Task: estimate the ML-r2SCAN result for monoclinic CuBiSr2O6 [C2/m, #12].
Answer: strongest infrared line 523 cm-1

Q: What does ML-r2SCAN give for orthorhombic potassium tellurate [Pnma, #62]?
A: The strongest infrared line is 773 cm-1.

Task: estimate the ML-r2SCAN result for orthorhombic Nb2SrBaO7 [Immm, #71].
Answer: strongest infrared line 153 cm-1

Q: What does ML-r2SCAN give for Be2LaVN4 [Pmn21]?
A: The strongest infrared line is 701 cm-1.

Q: What does ML-r2SCAN give for monoclinic C10H7N3O5Zn [Cc, #9]?
A: The strongest infrared line is 2460 cm-1.

Task: estimate the ML-r2SCAN and HSE06 result for monoclinic Sc8Si7SnO28 [Pm, #6].
Answer: strongest infrared line 838 cm-1

Q: What does ML-r2SCAN+U and HSE06 give for monoclinic SMoV2O7 [P2/c, #13]?
A: The strongest infrared line is 651 cm-1.

Q: What does ML-r2SCAN+U and HSE06 give for NaScAlTlF8 [Pnc2]?
A: The strongest infrared line is 541 cm-1.

Q: What does ML-r2SCAN give for Sc4B2As3P3O24 [C2/m]?
A: The strongest infrared line is 1094 cm-1.

Task: estimate the ML-r2SCAN+rVV10 and r2SCAN result for triclinic ZnLa2PbS5 [P1, #1].
Answer: strongest infrared line 155 cm-1

Task: estimate the ML-r2SCAN+U and HSE06 result for Ruddlesden-Popper Zn2K3F7.
Answer: strongest infrared line 320 cm-1

Task: estimate the ML-r2SCAN+U and PBEsol+U result for monoclinic MoCaSiO5 [C2/c, #15].
Answer: strongest infrared line 772 cm-1

Task: estimate the ML-r2SCAN result for triclinic TiSnO4 [P1, #1].
Answer: strongest infrared line 370 cm-1

Task: estimate the ML-r2SCAN+U and HSE06 result for triclinic NiCoP2O7 [P1, #1].
Answer: strongest infrared line 1046 cm-1

Task: estimate the ML-r2SCAN+U and HSE06 result for triclinic AlVP4O14 [P1, #1].
Answer: strongest infrared line 970 cm-1

Task: estimate the ML-r2SCAN result for orthorhombic Ga2InAs3Br4Cl8 [Cmcm, #63].
Answer: strongest infrared line 288 cm-1

Q: What does ML-r2SCAN+rVV10 and r2SCAN give for RaZn3Au8F48 [P-4m2]?
A: The strongest infrared line is 611 cm-1.

Q: What does ML-r2SCAN and HSE06 give for monoclinic NiRaP2O7 [P2_1/c, #14]?
A: The strongest infrared line is 1036 cm-1.

Q: What does ML-r2SCAN give for Li4Tl2Sn3Ge3S12 [I-42m]?
A: The strongest infrared line is 314 cm-1.

Q: What does ML-PBEsol+U give for IrF4 [Fdd2]?
A: The strongest infrared line is 537 cm-1.

Task: estimate the ML-r2SCAN result for monoclinic Tc2LiNa3O6 [C2/m, #12].
Answer: strongest infrared line 471 cm-1

Q: What does ML-r2SCAN+rVV10 and r2SCAN give for Ba2HgSe5 [Pnma]?
A: The strongest infrared line is 145 cm-1.

Q: What does ML-r2SCAN give for Nd2ScTlO6 [P-1]?
A: The strongest infrared line is 308 cm-1.

Task: estimate the ML-r2SCAN result for rhombohedral Zn2MgSrSiN4 [R3m, #160].
Answer: strongest infrared line 650 cm-1

Task: estimate the ML-r2SCAN result for hexagonal Ti2Cs6SiF18 [P6_3mc, #186].
Answer: strongest infrared line 695 cm-1

Q: What does ML-PBEsol+U give for Al4VAsO8 [C2/c]?
A: The strongest infrared line is 519 cm-1.

Q: What does ML-r2SCAN and HSE06 give for Ba4MnIn4S2F18 [P-1]?
A: The strongest infrared line is 319 cm-1.

Q: What does ML-r2SCAN give for monoclinic AuTaPb2O6 [C2/m, #12]?
A: The strongest infrared line is 400 cm-1.

Task: estimate the ML-r2SCAN and HSE06 result for monoclinic RuBa2F8 [C2/m, #12].
Answer: strongest infrared line 564 cm-1

Q: What does ML-r2SCAN+U and HSE06 give for triclinic MnCoAs2O7 [P1, #1]?
A: The strongest infrared line is 802 cm-1.

Q: What does ML-r2SCAN+U and HSE06 give for rhombohedral SrNiC2O6 [R-3, #148]?
A: The strongest infrared line is 1400 cm-1.

Task: estimate the ML-r2SCAN+U and HSE06 result for MnCdGa4B4O14 [P21/m].
Answer: strongest infrared line 1202 cm-1